# Predictions of a model fitted to DFT for materials that may not exist

crystal  space group  method  result
CuNb3O8  P-62m  ML-r2SCANh  electronic part of the relative permittivity (εel) 6.59
HoMnFeCP  P-4m2, #115  ML-DFT (r2SCAN)  modulus of rigidity (G) 82 GPa
F-43m CuCl(110)/Pna2_1 BeSiN2(010)  -  ML-r2SCAN+rVV10 with HSE06 band edges  valence band discontinuity ΔEv (positive if higher in CuCl) 1.83 eV
(112) Ir2TiGe surface  I4/mmm, #139  ML-DFT (PBEsol)  specific surface energy 1.62 J m⁻²